A fitted model's guesses

ML-r2SCAN+rVV10 with HSE06 band edges predicts that CuGaTe2 (110) (I-42d)/SrTiO3 (110) (Pm-3m) has a valence band offset ΔEv (positive if lower in the substrate) of 2.96 eV.

ML-HSE06 predicts that amorphous Si0.6La0.22Y0.18O1.8 (remark: a learned potential made the glass) has an estimated bandgap with tail states of 5.81 eV.

an ML model of the study of a defect (r2SCAN, against HSE06's band edges) gives an erbium dopant on a silver site in Ag2MgSiSe4 in I-42m (remark: further charges may be stable) an E_form (mid-gap Fermi level, growth conditions favoring the defect) of 2.30 eV.

ML-r2SCAN and r2SCAN+rVV10 predicts that monoclinic GePO3F in #14 has a static dielectric constant of 6.50.

ML-r²SCAN gives monoclinic GaAs3O9 in #9 a static dielectric constant of 7.3.

ML-r²SCAN predicts that SrSF in C2/m has an effective mass of a hole (m*h) of 2.41 m_0.

ML-r²SCAN predicts that trigonal OsBeSi in #151 has an electron effective mass of 0.93 m_0.

ML-r²SCAN gives tetragonal Ti2HfO6 (110) in #136 an ionization potential (IP) of 7.69 eV.